Values estimated by a neural network for real and hypothetical materials (not simulated directly).

RaCu2S2 [I4/mmm] / ML-r2SCAN / shear modulus: 30 GPa
In0.875Ga0.125As/In0.5625Al0.1875Ga0.25As heterojunction, pseudomorphic on In0.375Al0.625As(001) / ML-HSE06 + SOC (remark: this method failed a lab check) / valence band offset (first layer relative to the second layer): 0.2 eV
PbSnO3/YScO3 heterojunction, pseudomorphic on SrZrO3(001) / an ML model of a dielectric-dependent hybrid + SOC (remark: this method failed a lab check) / conduction band offset (second layer relative to the first layer): 2.8 eV
Sr12Ca8Mg9Si5Pt6 [P4/mmm] / ML-r2SCAN / E_form: -0.5 eV atom⁻¹